Machine-learning estimates, not calculations

| crystal | functional | remark | work of separation [J/m²] |
|---|---|---|---|
| Ag(111) on CdBr2(0001) | ML-estimated r2SCAN+rVV10 | this method failed a lab check: work of separation | 0.37 |
| P63/mmc Tm(0001) on Fm-3m SrSe(100) | ML-estimated r2SCAN+rVV10 | this method failed a lab check: work of separation | 1.01 |
| MoP2(010) on Nb2Se(100) | ML-estimated r2SCAN+rVV10 | - | 1.5 |
| Pmn21 TaIrTe4(001) on P63/mmc C(0001) | ML-estimated r2SCAN+rVV10 | - | 0.3 |
| MoSi2(101) on Zr2Ni(211) | ML-estimated r2SCAN+rVV10 | - | 4.1 |
| Pnma IrSi(101) on I4/mmm Ba2ZrO4(001) | ML-estimated r2SCAN+rVV10 | this method failed a lab check: work of separation | 1.53 |
| CoAl(110) on SrS(100) | ML-estimated r2SCAN+rVV10 | this method failed a lab check: work of separation | 0.79 |
| HoTl(110) on TiO2(112) (I4_1/amd) | ML-estimated r2SCAN+rVV10 | this method failed a lab check: work of separation | 1.85 |
| YMg(100) on ZnTe(110) | ML-estimated r2SCAN+rVV10 | this method failed a lab check: work of separation | 1.86 |
| Fe3Al(100) on Ti(0001) | ML-estimated r2SCAN+rVV10 | - | 4.49 |
| R3m NiS(11-20) on F-43m ZnS(100) | ML-estimated r2SCAN+rVV10 | this method failed a lab check: work of separation | 0.58 |
| YInO3(10-10) on Ba3P4(110) | ML-estimated r2SCAN+rVV10 | - | 1.37 |
| CuAu3(100) on YbIn(100) | ML-estimated r2SCAN+rVV10 | - | 2.89 |
| Fm-3m Pt(100) on I41/a SrAu2O4(100) | ML-estimated r2SCAN+rVV10 | this method failed a lab check: work of separation | 2.49 |
| Ti3SiC2(0001) on Ru(10-10) | ML-estimated r2SCAN+rVV10 | - | 5.61 |
| TlBr(100) on BiI3(01-12) | ML-estimated r2SCAN+rVV10 | - | 0.23 |